glassy Si₀.₄₈Y₀.₃₄Al₀.₁₃Ta₀.₀₅O₁.₇₉
functional: ML-HSE06 hybrid DFT
remark: a learned potential made the glass
predicted band gap (tail states included): 5.59 eV